Compound & Space group & Case & Method & Remark & Result \\
\hline
TiZn4SnGe4 & Pmm2 & (001) surface & ML-r2SCAN & - & E_ads(N) from r2SCAN 0.5 eV \\
amorphous La39Y36Ni25 oxide & - & - & ML-r2SCAN+rVV10 & a learned potential made the glass & formation energy per atom (E_form) -3.3 eV/atom \\
amorphous As32S38Se30 & - & - & ML-r2SCAN & a learned potential made the glass & DC dielectric constant 9 \\
amorphous Si0.67Mg0.33O1.67 & - & - & ML-r2SCAN & a learned potential made the glass & predicted E_g (with band tails) 4.4 eV \\
In3AsS6 & P-1 & - & ML-r2SCAN+rVV10 & - & m_h 1.2 m0 \\
amorphous Te0.84As0.11Ga0.05 & - & - & ML-r2SCAN+D3 & a learned potential made the glass & predicted band gap excluding tail states 0.9 eV \\
MnAs4O12 & P1 & - & ML-r2SCAN+U & - & enthalpy of formation -1.3 eV/atom \\
TiAlSi3As3Ir2Ru & P-1 & temp. 300 K & ML-r2SCAN & - & isotopically pure lattice thermal conductivity 11 W/m·K \\
IrAsP & P2/m & - & ML-r2SCAN+rVV10 & - & lattice contribution to the thermal conductivity at 300 K (directional average, single isotope per element, r2SCAN + BTE) 44 W/m·K \\
AlTi4Si2AsO16 & C2221 & - & ML-r2SCAN & - & bulk modulus B_0 199 GPa \\
AuRhS2 & P-4m2 & - & ML-r2SCAN+rVV10 & - & predicted energy band gap 0.0 eV \\
K3Ni2Br6 & I4/mmm & - & ML-r2SCAN & - & elastic shear modulus 10 GPa \\
LaVIn & I4mm & - & ML-r2SCAN & - & unscreened plasma frequency 2.2 eV \\
NaCaBiCl6 & P-31c & - & ML-r2SCAN+rVV10 & - & predicted energy band gap 4.5 eV \\
Ca6Bi2AsP & P21/c & (010) slab, from the bulk band edges & ML-r2SCAN+rVV10 & - & ionisation energy 3.2 eV \\
Ca4Zn3F14 & P-62m & - & ML-r2SCAN & - & effective mass of electrons 0.6 m0 \\